# Values estimated by a neural network for materials that may not exist (not calculations)

* Zr2Ge3 (Pmmn), (001) facet: ML-r²SCAN+rVV10 E_surf 1.42 J m⁻²